{"compound": "RuIr3GaGe3", "space_group": "Pm", "method": "ML-PBEsol", "electronic density of states at the Fermi level N(E_F) [per eV per atom]": 0.53}
{"compound": "Mg3GaN", "space_group": "Pm-3m, no. 221", "system": "neutral vacant Mg site (Vac_Mg), Mg-rich conditions", "method": "ML-r²SCAN+rVV10", "unrelaxed formation energy E_f [eV]": 2.3}